Neural-network predictions for materials that may not exist (not first-principles results).

Calculations on Si0.09375Ge0.90625/ZnSe on GaAs(001) with ML-HSE06 + SOC (remark: this method failed a lab check) yield a conduction-band offset (second layer minus the first layer) of 0.04 eV. With ML-HSE06 + SOC, we obtain for In$_{0.375}$Al$_{0.625}$P/AlAs$_{0.875}$P$_{0.125}$ (substrate: In$_{0.8125}$Ga$_{0.1875}$P(001)) (remark: this method failed a lab check) a conduction-band offset (second layer minus the first layer) of 0.03 eV. Calculations on Hg$_{0.4375}$Cd$_{0.5625}$S/In$_{0.5625}$Al$_{0.4375}$P (substrate: GaP$_{0.9375}$Sb$_{0.0625}$(001)) with ML-HSE06 + SOC (remark: this method failed a lab check) yield a conduction-band offset (second layer minus the first layer) of 1.03 eV. Calculations on In$_{0.25}$Ga$_{0.75}$As/AlAs$_{0.625}$P$_{0.25}$Sb$_{0.125}$ (substrate: GaAs(001)) with ML-HSE06 + SOC (remark: this method failed a lab check) yield a conduction-band offset (second layer minus the first layer) of 0.23 eV. With ML-HSE06 + SOC, we obtain for ZnTe/InP (substrate: GaSb(001)) (remark: this method failed a lab check) a conduction-band offset (second layer minus the first layer) of -1.11 eV. With ML-HSE06 + SOC, we obtain for In$_{0.375}$Ga$_{0.625}$As$_{0.5625}$Sb$_{0.4375}$/In$_{0.625}$Al$_{0.375}$P (substrate: AlAs$_{0.5625}$Sb$_{0.4375}$(110)) (remark: this method failed a lab check) a conduction-band offset (second layer minus the first layer) of 0.31 eV. Calculations on In$_{0.625}$Al$_{0.375}$P/Zn$_{0.0625}$Mg$_{0.9375}$S (substrate: GaAs(001)) with ML-HSE06 + SOC (remark: this method failed a lab check) yield a conduction-band offset (second layer minus the first layer) of 0.18 eV. With ML-HSE06 + SOC, we obtain for In0.875Ga0.125As/In0.4375Al0.1875Ga0.375As0.375P0.625 on In0.625Al0.375As(001) (remark: this method failed a lab check) a conduction-band offset (second layer minus the first layer) of 0.64 eV. With ML-HSE06 + SOC, we obtain for GaAs/In0.625Al0.375As0.125P0.875 on In0.375Al0.625As(001) (remark: this method failed a lab check) a conduction-band offset (second layer minus the first layer) of 0.48 eV. With ML-HSE06 + SOC, we obtain for In$_{0.1875}$Ga$_{0.8125}$As$_{0.9375}$Sb$_{0.0625}$/Al$_{0.9375}$Ga$_{0.0625}$As$_{0.0625}$Sb$_{0.9375}$ (substrate: InP(001)) (remark: this method failed a lab check) a conduction-band offset (second layer minus the first layer) of 0.78 eV. With ML-HSE06 + SOC, we obtain for Zn$_{0.0625}$Cd$_{0.9375}$S$_{0.0625}$Te$_{0.9375}$/Zn$_{0.5}$Cd$_{0.5}$Te (substrate: GaSb(110)) (remark: this method failed a lab check) a conduction-band offset (second layer minus the first layer) of 0.36 eV. Calculations on In$_{0.5}$Ga$_{0.5}$P/GaAs$_{0.125}$P$_{0.875}$ (substrate: GaAs(001)) with ML-HSE06 + SOC (remark: this method failed a lab check) yield a conduction-band offset (second layer minus the first layer) of -0.10 eV. With ML-HSE06 + SOC, we obtain for In$_{0.375}$Ga$_{0.625}$As$_{0.8125}$Sb$_{0.1875}$/In$_{0.0625}$Al$_{0.9375}$As (substrate: GaAs(001)) (remark: this method failed a lab check) a conduction-band offset (second layer minus the first layer) of 0.41 eV. Calculations on In0.9375Ga0.0625As/Al0.6875Ga0.3125Sb on GaSb(110) with ML-HSE06 + SOC (remark: this method failed a lab check) yield a conduction-band offset (second layer minus the first layer) of 1.44 eV. With ML-HSE06 + SOC, we obtain for In$_{0.4375}$Al$_{0.5625}$As/AlAs$_{0.8125}$P$_{0.1875}$ (substrate: Ge(110)) (remark: this method failed a lab check) a conduction-band offset (second layer minus the first layer) of -0.02 eV. With ML-HSE06 + SOC, we obtain for Zn$_{0.125}$Mg$_{0.875}$S$_{0.25}$Te$_{0.75}$/MgSe (substrate: GaSb(001)) (remark: this method failed a lab check) a conduction-band offset (second layer minus the first layer) of -0.22 eV. Calculations on ZnS$_{0.4375}$Te$_{0.5625}$/InP (substrate: InAs(001)) with ML-HSE06 + SOC (remark: this method failed a lab check) yield a conduction-band offset (second layer minus the first layer) of -0.61 eV. Calculations on MgTe/Hg$_{0.6875}$Mg$_{0.3125}$Te (substrate: Zn$_{0.375}$Cd$_{0.625}$Te(001)) with ML-HSE06 + SOC (remark: this method failed a lab check) yield a conduction-band offset (second layer minus the first layer) of -1.52 eV. Calculations on InAs/In$_{0.5}$Al$_{0.375}$Ga$_{0.125}$As (substrate: GaSb(001)) with ML-HSE06 + SOC (remark: this method failed a lab check) yield a conduction-band offset (second layer minus the first layer) of 0.46 eV. Calculations on In$_{0.4375}$Al$_{0.3125}$Ga$_{0.25}$Sb/Al$_{0.5625}$Ga$_{0.4375}$Sb (substrate: AlAs$_{0.125}$Sb$_{0.875}$(001)) with ML-HSE06 + SOC (remark: this method failed a lab check) yield a conduction-band offset (second layer minus the first layer) of 0.23 eV. With ML-HSE06 + SOC, we obtain for Zn$_{0.1875}$Mg$_{0.8125}$S/In$_{0.75}$Ga$_{0.25}$As$_{0.25}$P$_{0.75}$ (substrate: GaAs(001)) (remark: this method failed a lab check) a conduction-band offset (second layer minus the first layer) of -0.71 eV. Calculations on Zn$_{0.625}$Mg$_{0.375}$S$_{0.875}$Te$_{0.125}$/Hg$_{0.3125}$Zn$_{0.6875}$Se (substrate: InP(001)) with ML-HSE06 + SOC (remark: this method failed a lab check) yield a conduction-band offset (second layer minus the first layer) of -1.00 eV. Calculations on AlAs$_{0.0625}$Sb$_{0.9375}$/Al$_{0.4375}$Ga$_{0.5625}$Sb (substrate: InP(001)) with ML-HSE06 + SOC (remark: this method failed a lab check) yield a conduction-band offset (second layer minus the first layer) of 0.05 eV. Calculations on In$_{0.6875}$Al$_{0.3125}$As$_{0.75}$Sb$_{0.25}$/In$_{0.8125}$Ga$_{0.1875}$As (substrate: GaSb(001)) with ML-HSE06 + SOC (remark: this method failed a lab check) yield a conduction-band offset (second layer minus the first layer) of -0.44 eV.